Estimates, from a fitted model

Assume the ML-estimated Debye temperature θ_D of Hf1 Hg2 is 173 K.

Assume the ML-estimated Debye temperature θ_D of Ag1 Pt1 Sn1 is 220 K.

Assume the ML-estimated Debye temperature θ_D of Co5 O12 Y3 is 640 K.

Assume the ML-estimated Debye temperature θ_D of O1 P2 (Fd-3m) is 224 K.

Assume the ML-estimated Debye temperature θ_D of Ca3 Co5 Hg6 O30 Sb6 is 475 K.

Assume the ML-estimated Debye temperature θ_D of PrZn5 is 357 K.

Assume the ML-estimated Debye temperature θ_D of Ca1 Li1 Sb1 is 325 K.

Assume the ML-estimated Debye temperature θ_D of As1 Ti3 (P4_2/n) is 365 K.